Estimates for ideal, clean interfaces

F-43m CuCl(110) on F-43m CdS(110) / ML-predicted r²SCAN+rVV10 / work of separation 0.41 J/m²
face-centered cubic Rh (111) on top of tetragonal HgCdTe₂ (100) [zincblende (110)] / ML-predicted r²SCAN+rVV10 (remark: this method failed a lab check: work of separation) / work of separation 1.81 J/m²
hexagonal Hf (0001) on top of FeSi-type PdGa (110) / ML-predicted r²SCAN+rVV10 / work of separation 3.6 J/m²
Fm-3m PrH2(110) on P63/mmc PtSn(10-11) / ML-predicted r²SCAN+rVV10 / work of separation 2.28 J/m²
Pm-3m CoAl(100) on F-43m InAs(110) / ML-predicted r²SCAN+rVV10 (remark: this method failed a lab check: work of separation) / work of separation 3.07 J/m²
L12 TmIn₃ (111) on top of rhombohedral CuAlO₂ (11-20) / ML-predicted r²SCAN+rVV10 (remark: this method failed a lab check: work of separation) / work of separation 1.29 J/m²
Rh(111) on Hf-ended SrHfO3(010) (orthorhombic perovskite structure) / ML-predicted r²SCAN+rVV10 (remark: this method failed a lab check: a work of adhesion's change between two substrates) / work of separation 1.67 J/m²
tetragonal MoO₂ (001) on top of cubic CsAu (110) / ML-predicted r²SCAN+rVV10 (remark: this method failed a lab check: work of separation) / work of separation 0.9 J/m²
rhombohedral MoS₂ (0001) on top of hexagonal Li₃P (0001) / ML-predicted r²SCAN+rVV10 / work of separation 0.38 J/m²
I41md TaAs(101) on F-43m CdSe(110) / ML-predicted r²SCAN+rVV10 (remark: this method failed a lab check: work of separation) / work of separation 1.59 J/m²
PtSi (111) covered by Ni (001) / ML-predicted r²SCAN+rVV10 (remark: this method has passed no lab check, and failed one on pairs that react) / work of separation 3.75 J/m²
Zn(0001) on YTaO4(−111) (M′-fergusonite structure) / ML-predicted r²SCAN+rVV10 (remark: this method failed a lab check: a work of adhesion's change between two substrates) / work of separation 0.47 J/m²
P-31c Ti3O(10-10) on I4/mmm Pa(101) / ML-predicted r²SCAN+rVV10 / work of separation 3.7 J/m²
cubic CoSi (111) on top of hexagonal Zr (10-10) / ML-predicted r²SCAN+rVV10 / work of separation 4.87 J/m²
orthorhombic V₂B₃ (010) on top of orthorhombic SrZrO₃ (010) / ML-predicted r²SCAN+rVV10 (remark: this method failed a lab check: work of separation) / work of separation 3.59 J/m²
face-centered cubic Ac (111) on top of fcc Cu (111) / ML-predicted r²SCAN+rVV10 / work of separation 2.59 J/m²